Machine-learning estimates, not calculations

| Crystal | Functional | Ideal work of separation (W_sep) [J m⁻²] |
|---|---|---|
| P63/mmc MnBi(10-10) on P6/mmm VB2(10-11) | ML-estimated r2SCAN+rVV10 | 1.64 |
| R-3m MgAl2Se4(0001) on R-3c InF3(0001) | ML-estimated r2SCAN+rVV10 | 0.17 |